Estimates for ideal, clean interfaces

## P21/m PbTi3O7(100) on R-3m Sb2Te3(0001)
surrogate r2SCAN+rVV10 results
work per unit area to separate the interface into two free surfaces: 0.3 J/m^2

## PdCoO2(0001) [R-3m] on top of RbPrSe2(10-14) [R-3m]
surrogate r2SCAN+rVV10 results
remark: this method failed a lab check: work of separation
work per unit area to separate the interface into two free surfaces: 1.9 J/m^2

## HgIn(01-12) [R-3m] on top of scandium trialuminide (111) [Pm-3m]
surrogate r2SCAN+rVV10 results
work per unit area to separate the interface into two free surfaces: 1.7 J/m^2

## CdZnTe2(112) [P-4m2] [zincblende (110)] on top of zinc orthostannate (100) [Imma] [spinel (110)]
surrogate r2SCAN+rVV10 results
work per unit area to separate the interface into two free surfaces: 1 J/m^2